compound; space group; method; result
MnSiGeMoO6; P1; ML-r²SCAN+U; Curie–Weiss temperature -159 K
Sn6FeIn; Pm-3, no. 200; ML-r²SCAN; SOC-corrected formation energy 0.16 eV atom⁻¹
SrMnNpO5; R3m, no. 160; ML-r²SCAN+U; Young's modulus E 117 GPa
ScGeS; Immm; ML-r²SCAN+rVV10; CIELAB lightness 72.5